Estimates from a network trained on simulations for possibly hypothetical materials:

Ag₂C₂O₄ in P2₁/c, #14 | ML-r2SCAN | electron band mass 3.0 m0
barium hexafluoroantimonate (BaSb₂F₁₂) in C2, #5 | ML-r²SCAN+rVV10 | electron band mass 0.87 m0
In₄LaRbI₈ in P1, #1 | ML-r²SCAN+rVV10 | electron band mass 3.2 m0
CaBi2O4 in Cmce | ML-r²SCAN, without spin-orbit coupling, over all directions | electron band mass 0.57 m0
LuNaSe₂ in R3̄m, #166 | ML-r²SCAN+rVV10 | electron band mass 0.47 m0
BiRbTe₂ in R3̄m, #166 | ML-r²SCAN+rVV10 | electron band mass 0.194 m0
K2CuF5 in P4/mmm | ML-r2SCAN | electron band mass 2.47 m0
YSn₄B₂RhF₂₀ in C2/m, #12 | ML-r²SCAN+rVV10 | electron band mass 10.2 m0
AlY₇Rb₈O₁₆ in P4/mbm, #127 | ML-r2SCAN | electron band mass 0.64 m0
Ce₃Ba₄O₁₀ in I4/mmm, #139 | ML-r2SCAN | electron band mass 42 m0
MnNiMgF₆ in P3̄1c, #163 | ML-r²SCAN+U | electron band mass 19.8 m0
ordered Ba₂NI₀.₅Br₀.₅ in R3̄m, #166 | ML-r²SCAN+rVV10 | electron band mass 0.59 m0
NbRhO₄ in C2/c, #15 | ML-r²SCAN+rVV10, without spin-orbit coupling, over all directions | electron band mass 1.34 m0
SrCdSe₂O₆ in Pnma, #62 | ML-r2SCAN | electron band mass 1.65 m0
Y₂CeCs₃S₆ in P1̄, #2 | ML-r²SCAN+rVV10 | electron band mass 0.75 m0
Fr2Co3Te4 in Fmmm | ML-r²SCAN+rVV10 | electron band mass 1.48 m0
Ac₂KAsTe₂ in P3̄m1, #164 | ML-r²SCAN+rVV10 | electron band mass 0.42 m0
ordered Ge₀.₅Si₀.₅Se₂ in Pc, #7 | ML-r²SCAN+rVV10 | electron band mass 0.81 m0
Mg₃Y₂BaCs₂Cl₁₆ in P312, #149 | ML-r²SCAN+rVV10 | electron band mass 5.6 m0
PdK₂Br₄F₂ in Amm2, #38 | ML-r²SCAN+rVV10 | electron band mass 0.55 m0
Mo₃Sc₂CaSe₆S₄ in P3̄m1, #164 | ML-r²SCAN+rVV10, without spin-orbit coupling, over all directions | electron band mass 0.84 m0
MoCa₂NaF₈ in Cmmm, #65 | ML-r²SCAN+U | electron band mass 0.87 m0
ordered Cd₁.₅Hg₁.₅TeSeCl₂ in P1, #1 | ML-r²SCAN+rVV10 | electron band mass 0.29 m0
K2CrO4 in Cmcm | ML-r2SCAN | electron band mass 5.4 m0
SrMnC₂O₆ in P1̄, #2 | ML-r²SCAN+U | electron band mass 1.81 m0
(Ge6H12N10)Cl2 in P-1 | ML-r²SCAN+rVV10 | electron band mass 0.61 m0
K2Ge4O9 in C2/m | ML-r2SCAN | electron band mass 0.41 m0
(H₃O)NO₃·2H₂O in P2₁2₁2₁, #19 | ML-r²SCAN+rVV10 | electron band mass 9.2 m0
CrCu₂SrN₄ in Pmn2₁, #31 | ML-r2SCAN | electron band mass 1.92 m0
RuHgZn₂ErO₇ in R3̄m, #166 | ML-r2SCAN | electron band mass 2.06 m0
Rb2NpBr4Cl2 in C2/m | ML-r²SCAN+U | electron band mass 14.2 m0
C₅H₄CuNS in P1, #1 | ML-r²SCAN+rVV10 | electron band mass 3.3 m0